{"formula": "Ca4ZrMn2FeCo2", "sg": "Fm-3m", "xc": "ML-r²SCAN", "visible light transmittance of a 10 nm film [%]": 28.1}